Read every value below as a machine-learned estimate of what the stated method would give, not as a calculation or measurement. Some random noise has been added.

Question: For an interstitial Sc atom paired with Y occupying one Ti site at nearest-neighbour distance in anatase TiO2, what is the neutral binding energy (referenced to the two isolated neutral defects, positive if pairing is favoured) in ML-estimated HSE06? Answer: about 3.7 eV.
In this work, the neutral-pair binding energy for the nearest-neighbour configuration of one Si atom in place of a host Mo atom and one Au atom adsorbed on the sheet in monolayer MoS2 at the ML-estimated HSE06 level is 1.6 eV.
For the F_O substitutional defect adjacent to the Nb_i defect in hafnon, HfSiO4 (remark: all defects neutral), we find the ML-estimated HSE06 pairwise binding energy to be -0.42 eV.
The ML-estimated HSE06 data give the pair stabilization energy (energy saved by combining two neutral defects into a neutral complex) for the nearest-neighbour configuration of Bi at a site normally held by Al and interstitial vanadium in α-Al2O3 as about 0.9 eV.
Modelling the first-neighbour pair formed by Sr occupying one Si site and the Pd_i defect in HfSiO4 (I41/amd) (remark: all defects neutral) with ML-estimated HSE06, one finds that the pair binding energy is 7.0 eV.
The table lists the ML-estimated HSE06 binding energy for the nearest-neighbour pair of As on the C sublattice and an interstitial C atom in 3C-SiC (remark: all defects neutral) as 1.2 eV.
Next is P on the N sublattice paired with the O_N substitutional defect at nearest-neighbour distance in Si3N4, where ML-estimated HSE06 puts the neutral complex binding energy at about 1.1 eV.
With ML-estimated HSE06, the neutral-pair binding energy (positive when the pair is more stable than its separate neutral parts) for Bi at a site normally held by Sr next to substitutional Se on the O site in tetragonal SrTiO3 is 0.8 eV.
The ML-estimated HSE06 number for the binding energy of interstitial Cu and a single Cl atom replacing P on neighbouring sites in zinc-blende GaP (remark: all defects neutral) is 0.25 eV.
[ML-estimated HSE06] The pairing energy (isolated neutral defects minus neutral pair, positive if bound) for a pair of adjacent defects in 4H-SiC comprising substitutional Br on the C site and the Si vacancy is 7.0 eV.
We report the ML-estimated HSE06 binding energy (drop in energy from two distant neutral defects to one neutral pair) for the Bi-on-Si substitution and Fe substituting for Si side by side in hafnon, HfSiO4 as 5.2 eV.
